Estimated by a model fitted to DFT

| Compound | Functional | Remark | Work of separation [J/m²] |
|---|---|---|---|
| Fm-3m Cu(111) on Pnma ThS2(001) | ML-predicted r2SCAN+rVV10 | this method failed a lab check: work of separation | 1.48 |
| cubic Mo3Ga(110)/monoclinic Nb2O5(111) interface | ML-predicted r2SCAN+rVV10 | this method failed a lab check: work of separation | 2.52 |
| P63/mmc Mo2GaC(0001) on P4/mbm YB4(100) | ML-predicted r2SCAN+rVV10 | - | 3.28 |
| P63/mmc Mo2GaC(10-10) on P-3m1 La2O3(0001) | ML-predicted r2SCAN+rVV10 | this method failed a lab check: work of separation | 0.79 |
| P6/mmm YSi2(11-20) on I4/mmm Pt2Si(101) | ML-predicted r2SCAN+rVV10 | - | 2.82 |
| CuAu(101) on SrO(001) (rock salt structure) | ML-predicted r2SCAN+rVV10 | this method failed a lab check: a work of adhesion's change between two substrates | 0.9 |
| orthorhombic LaRh(010)/tetragonal PbTiO3(100) interface | ML-predicted r2SCAN+rVV10 | this method failed a lab check: work of separation | 2.75 |
| cubic CoAl(100)/tetragonal MnIr(101) interface | ML-predicted r2SCAN+rVV10 | - | 5.32 |